Approximate values: calculated results with some random noise added.

The approximate r2SCAN+rVV10 with HSE06 band edges electron barrier from CH into CaI2 for monolayer CaI2 stacked on monolayer CH is -1.04 eV.
Evaluating the electron barrier from HfSeS into PtSeS for monolayer PtSeS stacked on monolayer HfSeS with approximate r2SCAN+rVV10 with HSE06 band edges gives about 0.18 eV.
Estimated electron barrier from arsenene into PtSe2 for monolayer PtSe2 stacked on monolayer arsenene (approximate r2SCAN+rVV10 with HSE06 band edges): about -0.48 eV.
At the approximate r2SCAN+rVV10 with HSE06 band edges level, the electron barrier from GeH into GeSe for monolayer GeSe stacked on monolayer GeH is about -0.15 eV.
At the approximate r2SCAN+rVV10 with HSE06 band edges level, the electron barrier from PdSe2 into HfS2 for HfS2 on PdSe2 is -1.08 eV.
